# Approximate values from a learned model for known or invented materials (not calculations)

ML-r2SCAN+U predicts that ordered Ba$_{0.875}$Ca$_{0.125}$CrF$_{5}$ (P1) has a compression modulus of 46 GPa.

ML-GGA-PBEsol predicts that La$_{2}$Ni$_{3}$AgSb$_{4}$ (P$\bar{4}$m2) has a compression modulus of 100 GPa.

ML-r²SCAN predicts that Fe$_{2}$NiMo$_{21}$C$_{24}$ (R$\bar{3}$m) has a compression modulus of 346 GPa.

ML-r2SCAN+rVV10 predicts that CuMnGaSe$_{3}$ (Cm) has a compression modulus of 65 GPa.

ML-r2SCAN+rVV10 predicts that CaH2 (Pbca) has a compression modulus of 49 GPa.

ML-r2SCAN+rVV10 gives NiGeTe$_{4}$ (P2/m) a compression modulus of 46 GPa.

ML-r²SCAN predicts that Hg$_{2}$ZnO$_{2}$(SO$_{4}$) (P$\bar{1}$) has a compression modulus of 58 GPa.

ML-r²SCAN predicts that LuCo$_{3}$P$_{2}$ (Pmmn) has a compression modulus of 194 GPa.